Surrogate-model predictions

* beryllium oxide (11-20) [P6$_{3}$mc] on a barium fluoride (110) [Fm-3m] substrate: surrogate r2SCAN+rVV10 interface separation energy 0.6 J m⁻²
* Hf$_{3}$Al$_{3}$C$_{5}$(0001) [P6$_{3}$/mmc] on an Y$_{5}$Ge$_{3}$(10-10) [P6$_{3}$/mcm] substrate: surrogate r2SCAN+rVV10 interface separation energy 2.7 J m⁻²